Predictions of a model fitted to DFT (not calculations)

ML-r2SCAN+rVV10 run on Fm-3m Co(110) on F-43m BN(110) (remark: this method failed a lab check) finished: work of separation (WoS) = 2.08 J m⁻²
ML-r2SCAN+rVV10 run on Fm-3m TiN(100) on Pm-3m PrB6(111) (remark: this method failed a lab check) finished: work of separation (WoS) = 1.23 J m⁻²
ML-r2SCAN+rVV10 run on P63/mmc Re (0001) covered by P-6m2 GaSe (0001) (remark: this method failed a lab check) finished: work of separation (WoS) = 1.08 J m⁻²
ML-r2SCAN+rVV10 run on Ima2 Ca2Al2O5 (010) covered by Cmc21 Rb2S3 (100) (remark: this method failed a lab check) finished: work of separation (WoS) = 0.96 J m⁻²
ML-r2SCAN+rVV10 run on C2/c ScVO4 (010) covered by F-43m CdS (110) (remark: this method failed a lab check) finished: work of separation (WoS) = 0.44 J m⁻²
ML-r2SCAN+rVV10 run on P42/n Nb3Si (110) covered by I41/amd Sn (101) (remark: this method failed a lab check) finished: work of separation (WoS) = 3.17 J m⁻²
ML-r2SCAN+rVV10 run on Ama2 Sr2GeSe4 (010) covered by R-3m Bi2Te2S (0001) (remark: this method failed a lab check) finished: work of separation (WoS) = 0.30 J m⁻²
ML-r2SCAN+rVV10 run on P-3m1 Ta2C(01-11) on R-3c InF3(01-12) (remark: this method failed a lab check) finished: work of separation (WoS) = 1.90 J m⁻²
ML-r2SCAN+rVV10 run on I4/mcm TlInTe2 (100) covered by Im-3m Li (110) (remark: this method failed a lab check) finished: work of separation (WoS) = 1.20 J m⁻²
ML-r2SCAN+rVV10 run on F-43m ZnS (111)A covered by Pm-3m Ti3AlN (100) (remark: this method failed a lab check) finished: work of separation (WoS) = 1.82 J m⁻²
ML-r2SCAN+rVV10 run on Pnma SrTa2O6 (001) covered by Pnma GdScO3 (001) (remark: this method failed a lab check) finished: work of separation (WoS) = 2.23 J m⁻²
ML-r2SCAN+rVV10 run on I4/mmm Sr2TiO4(110) on P21/c LaVO4(010) (remark: this method failed a lab check) finished: work of separation (WoS) = 1.13 J m⁻²
ML-r2SCAN+rVV10 run on P-3m1 MgI2 (0001) covered by P-6m2 NbN (10-11) (remark: this method failed a lab check) finished: work of separation (WoS) = 0.64 J m⁻²
ML-r2SCAN+rVV10 run on Fm-3m Ir(110) on P-4m2 InGaP2(112) [zincblende (110)] (remark: this method failed a lab check) finished: work of separation (WoS) = 3.79 J m⁻²
ML-r2SCAN+rVV10 run on I41/amd NbBO4 (100) covered by Fm-3m Au (111) (remark: this method failed a lab check) finished: work of separation (WoS) = 0.58 J m⁻²
ML-r2SCAN+rVV10 run on P31c Si3N4(10-10) on Pm-3m PbTiO3(100) (remark: this method failed a lab check) finished: work of separation (WoS) = 2.61 J m⁻²
ML-r2SCAN+rVV10 run on Fm-3m ZrO2 (111) covered by P42/mnm CrO2 (100) (remark: this method failed a lab check) finished: work of separation (WoS) = 1.67 J m⁻²
ML-r2SCAN+rVV10 run on P4/mmm TiAl(001) on Fd-3m Si(110) (remark: this method failed a lab check) finished: work of separation (WoS) = 4.17 J m⁻²
ML-r2SCAN+rVV10 run on Pm-3m YbPd (111) covered by P63/mmc MoS2 (0001) (remark: this method failed a lab check) finished: work of separation (WoS) = 1.29 J m⁻²
ML-r2SCAN+rVV10 run on F-43m GaP (111)B covered by F-43m GaN (100) (remark: this method failed a lab check) finished: work of separation (WoS) = 4.27 J m⁻²
ML-r2SCAN+rVV10 run on P-3m1 Sc2C(01-11) on P-6m2 TaN(10-11) (remark: this method failed a lab check) finished: work of separation (WoS) = 3.59 J m⁻²
ML-r2SCAN+rVV10 run on Pa-3 MgSe2(100) on R-3m B(01-12) (remark: this method failed a lab check) finished: work of separation (WoS) = 2.02 J m⁻²
ML-r2SCAN+rVV10 run on R-3m Bi2Se3 (0001) covered by Cmce BaB2Se6 (001) (remark: this method failed a lab check) finished: work of separation (WoS) = 0.24 J m⁻²
ML-r2SCAN+rVV10 run on Pm-3m ScAl3 (111) covered by Cmcm InBr (010) (remark: this method failed a lab check) finished: work of separation (WoS) = 0.66 J m⁻²